Compound; Functional; Remark; Work of separation [J/m²]
bilayer NiFeTe3; ML-r2SCAN+rVV10; this method failed a lab check; 0.462
bilayer TlNH3F3; ML-r2SCAN+rVV10; this method failed a lab check; 0.520
bilayer V2PdSe6; ML-r2SCAN+rVV10; this method failed a lab check; 0.378
bilayer VTiTe4; ML-r2SCAN+rVV10; this method failed a lab check; 0.361
bilayer Al3I4; ML-r2SCAN+rVV10; this method failed a lab check; 0.180
bilayer NiS; ML-r2SCAN+rVV10; this method failed a lab check; 0.454
bilayer ZnAs2O4; ML-r2SCAN+rVV10; this method failed a lab check; 0.353
bilayer MnCl2; ML-r2SCAN+rVV10; this method failed a lab check; 0.188
bilayer PtI2; ML-r2SCAN+rVV10; this method failed a lab check; 0.313
bilayer TaNi2S2; ML-r2SCAN+rVV10; this method failed a lab check; 0.379
bilayer NbCoTe4; ML-r2SCAN+rVV10; this method failed a lab check; 0.365
bilayer NbS3; ML-r2SCAN+rVV10; this method failed a lab check; 0.337
bilayer CrAsS4; ML-r2SCAN+rVV10; this method failed a lab check; 0.263
bilayer Nb3IrS8; ML-r2SCAN+rVV10; this method failed a lab check; 0.354
bilayer La3Te4; ML-r2SCAN+rVV10; this method failed a lab check; 0.288
bilayer MgIn2Se4; ML-r2SCAN+rVV10; this method failed a lab check; 0.256